# Output of a DFT surrogate (not calculations)

| Formula | Symmetry | System | Theory | Unrelaxed formation energy [eV] |
|---|---|---|---|---|
| Ca₄PdO₆ | R3̄c, No. 167 | neutral point defect V_Pd, Pd-rich regime | ML-r2SCAN | 9 |
| Y₂Pt | I4/mcm, No. 140 | neutral point defect V_Pt, Pt-rich regime | ML-r2SCAN | 3.7 |
| RhSi₂ | Fm3̄m, No. 225 | neutral point defect V_Rh, Rh-rich regime | ML-r2SCAN | 3.3 |
| As₂S₃ | P2₁/m, No. 11 | neutral point defect V_As, As-rich regime | ML-r²SCAN+rVV10 | 3.1 |
| Y₂Mn₃Bi₂W₃O₁₈ | P2₁, No. 4 | neutral point defect V_Bi, Bi-rich regime | ML-r2SCAN | 6 |
| Ba₂Ag₂MgO₂Se₂ | I4/mmm, No. 139 | neutral point defect V_Ag, Ag-rich regime | ML-r2SCAN | 0.8 |
| Li₆Mg₂₃As | Fm3̄m, No. 225 | neutral point defect V_Li, Li-rich regime | ML-r2SCAN | 0.9 |
| ordered AlAs₀.₂₅Sb₀.₇₅ | P4̄3m, No. 215 | neutral point defect V_As, As-rich regime | ML-r2SCAN | 4.7 |
| Cu₃TaSe₃Te | R3m, No. 160 | neutral point defect V_Se, Se-rich regime | ML-r2SCAN | 4.3 |
| Nb₃Cr₂SbS₁₂ | C2/m, No. 12 | neutral point defect V_Sb, Sb-rich regime | ML-r²SCAN+rVV10 | 2.8 |
| La2Rh3Ga5 | Ibam | neutral Rh vacancy, Rh-rich | ML-r2SCAN | 2.2 |
| Yb₆RhO₁₂ | R3̄, No. 148 | neutral point defect V_Rh, Rh-rich regime | ML-r2SCAN | 11 |
| Ra₂SmNbO₆ | P6₁, No. 169 | neutral point defect V_O, O-rich regime | ML-r2SCAN | 7 |
| Ti₂Zn₃Fe | R3̄m, No. 166 | neutral point defect V_Zn, Zn-rich regime | ML-r2SCAN | 1.9 |
| Y₃Zn₂Ni₁₈Sn₂Rh₇ | R3m, No. 160 | neutral point defect V_Zn, Zn-rich regime | ML-r2SCAN | 2.1 |
| Ti₂V₃Cr | R3̄m, No. 166 | neutral point defect v_V, V-rich regime | ML-r2SCAN | 2.5 |